Estimated by a model fitted to DFT

Task: estimate the surrogate r²SCAN+rVV10 result for SiC(110) [F-43m] on orthorhombic YAlO3(001).
Answer: work of separation 3.6 J/m²

Task: estimate the surrogate r²SCAN+rVV10 result for hexagonal VP(10-10) on cubic BaZrO3(110) (remark: this method failed a lab check: work of separation).
Answer: work of separation 1.5 J/m²

Task: estimate the surrogate r²SCAN+rVV10 result for monoclinic CuAl(001) on cubic Mg3NF3(100) (remark: this method failed a lab check: work of separation).
Answer: work of separation 1.3 J/m²

Task: estimate the surrogate r²SCAN+rVV10 result for orthorhombic Si2N2O(110) on orthorhombic FeP2(010).
Answer: work of separation 2.2 J/m²